Neural-network predictions for known or invented materials:

* TiP2S6(100) (Fdd2) grown on CaWO4(001) (I41/a): ML-r2SCAN+rVV10 with HSE06 band edges band offset VBM(film) − VBM(substrate) 1.97 eV
* GaP(110) (F-43m) grown on ZrO2(100) (P42/nmc), lattice match 2: ML-r2SCAN+rVV10 with HSE06 band edges band offset VBM(film) − VBM(substrate) 3.37 eV
* LiCoO2(0001) (R-3m) grown on BaF2(111) (Fm-3m): ML-r2SCAN+rVV10 with HSE06 band edges band offset VBM(film) − VBM(substrate) 4.10 eV
* InP(110) (F-43m) grown on CaZrO3(001) (Pnma): ML-r2SCAN+rVV10 with HSE06 band edges band offset VBM(film) − VBM(substrate) 2.76 eV
* ZnSb(001) (Pbca) grown on La2O3(110) (Ia-3): ML-r2SCAN+rVV10 with HSE06 band edges band offset VBM(film) − VBM(substrate) 2.75 eV
* AlP(110) (F-43m) grown on CuInSe2(110) (I-42d): ML-r2SCAN+rVV10 with HSE06 band edges band offset VBM(film) − VBM(substrate) -0.65 eV
* BaZrN2(001) (P4/nmm) grown on MnF2(100) (P42/mnm): ML-r2SCAN+rVV10 with HSE06 band edges band offset VBM(film) − VBM(substrate) 3.21 eV
* F-43m ErNiSb(110) on F-43m GaSb(110): ML-r2SCAN+rVV10 with HSE06 band edges (remark: 4f levels left out) band offset VBM(film) − VBM(substrate) 0.22 eV
* Ba2BiSbO6(0001) (R-3) grown on DyNiSb(110) (F-43m): ML-r2SCAN+rVV10 with HSE06 band edges (remark: 4f levels left out) band offset VBM(film) − VBM(substrate) -2.05 eV
* SrF2(110) (Fm-3m) grown on Nb2O5(100) (C2/c): ML-r2SCAN+rVV10 with HSE06 band edges band offset VBM(film) − VBM(substrate) -1.81 eV
* HfO2(11-1) (P21/c) grown on GaSb(110) (F-43m): ML-r2SCAN+rVV10 with HSE06 band edges band offset VBM(film) − VBM(substrate) -3.73 eV
* Pm-3m Ca3PN(100) on R-3m RbLaS2(0001): ML-r2SCAN+rVV10 with HSE06 band edges band offset VBM(film) − VBM(substrate) 2.05 eV
* AlInP2(100) (P-4m2) [zincblende (110)] grown on SnO2(101) (P42/mnm), lattice match 2: ML-r2SCAN+rVV10 with HSE06 band edges band offset VBM(film) − VBM(substrate) 2.29 eV
* BaTe(100) (Fm-3m) grown on HfO2(100) (P42/nmc), lattice match 2: ML-r2SCAN+rVV10 with HSE06 band edges band offset VBM(film) − VBM(substrate) 2.87 eV
* Xe(110) (Fm-3m) grown on NdAlO3(01-12) (R-3c), lattice match 3: ML-r2SCAN+rVV10 with HSE06 band edges (remark: 4f levels left out) band offset VBM(film) − VBM(substrate) -2.35 eV
* P212121 KAs(010) on Fm-3m K2Se(111): ML-r2SCAN+rVV10 with HSE06 band edges band offset VBM(film) − VBM(substrate) 1.90 eV
* HfSe3(001) (P21/m) grown on ScPdSb(110) (F-43m), lattice match 2: ML-r2SCAN+rVV10 with HSE06 band edges band offset VBM(film) − VBM(substrate) -0.78 eV
* R-3m SrNiF6(11-20) on P4mm BaTiO3(110), fit 2: ML-r2SCAN+rVV10 with HSE06 band edges band offset VBM(film) − VBM(substrate) -2.81 eV
* Sr2B2O5(001) (P21/c) grown on GaAs(110) (F-43m): ML-r2SCAN+rVV10 with HSE06 band edges band offset VBM(film) − VBM(substrate) -3.59 eV
* Ba2MgWO6(100) (Fm-3m) grown on ZnGa2S4(100) (I-4), lattice match 2: ML-r2SCAN+rVV10 with HSE06 band edges band offset VBM(film) − VBM(substrate) 1.71 eV
* BN(110) (F-43m) grown on BaSnO3(110) (Pm-3m): ML-r2SCAN+rVV10 with HSE06 band edges band offset VBM(film) − VBM(substrate) 1.33 eV
* TiO2(101) (I41/amd) grown on Ba3P4(110) (Fdd2): ML-r2SCAN+rVV10 with HSE06 band edges band offset VBM(film) − VBM(substrate) -3.22 eV
* SrO(100) (Fm-3m) grown on Si(110) (Fd-3m): ML-r2SCAN+rVV10 with HSE06 band edges band offset VBM(film) − VBM(substrate) -2.58 eV
* PbS(100) (Fm-3m) grown on RbCl(100) (Fm-3m), lattice match 2: ML-r2SCAN+rVV10 with HSE06 band edges band offset VBM(film) − VBM(substrate) 3.22 eV